Estimates for ideal, clean interfaces

When I4/mmm NbGa3(101) on Fm-3m ScS(100) is calculated with ML-predicted r²SCAN+rVV10, the work of separation W_sep is 1.39 J/m2. When Cd(0001) on top of SmSI(0001) is calculated with ML-predicted r²SCAN+rVV10 (remark: this method failed a lab check: work of separation), the work of separation W_sep is 0.29 J/m2.